# ML estimates for materials that may not exist (not simulated directly)

Q: What does ML-DFT-r2SCAN give for a neutral Ag vacancy in Ag3GaSiO5 (C2) (Ag-rich)?
A: The formation energy is 0.79 eV.

Q: What does ML-DFT-r2SCAN give for a neutral vacancy on the Pd sublattice in RhPd8CrSc4La2 (#164) (Pd-rich conditions)?
A: The formation energy is 1.54 eV.

Q: What does ML-DFT-r2SCAN give for a neutral vacancy on the N sublattice in Sc4ON (#109) (N-rich conditions)?
A: The formation energy is 4.76 eV.

Task: estimate the ML-DFT-r2SCAN result for a neutral vacancy on the O sublattice in Bi4B7CrO18 (#3) (O-rich conditions).
Answer: formation energy 4.71 eV

Task: estimate the ML-DFT-r2SCAN result for a neutral Zr vacancy in BaZr2O5 (Cmce) (Zr-rich).
Answer: formation energy 14.68 eV

Q: What does ML-DFT-r2SCAN give for a neutral Zn vacancy in ScZn2Ga (Fm-3m) (Zn-rich)?
A: The formation energy is 0.10 eV.

Task: estimate the ML-DFT-r2SCAN result for a neutral Be vacancy in Y6Be23P (Fm-3m) (Be-rich).
Answer: formation energy 1.36 eV

Task: estimate the ML-DFT-r2SCAN result for a neutral vacancy on the O sublattice in W4V2O17 (#1) (O-rich conditions).
Answer: formation energy 1.91 eV

Q: What does ML-r2SCAN+rVV10 give for a neutral vacancy on the Pd sublattice in PdFe2S4 (#74) (Pd-rich conditions)?
A: The formation energy is 1.57 eV.

Q: What does ML-r2SCAN+U give for a neutral vacancy on the F sublattice in FeVMn3CsF12 (#74) (F-rich conditions)?
A: The formation energy is 5.69 eV.

Q: What does ML-DFT-r2SCAN give for a neutral vacancy on the O sublattice in strontium orthostannate (#139) (O-rich conditions)?
A: The formation energy is 4.62 eV.

Q: What does ML-DFT-r2SCAN give for a neutral vacancy on the O sublattice in Sc2As2H6SO10 (#121) (O-rich conditions)?
A: The formation energy is 2.79 eV.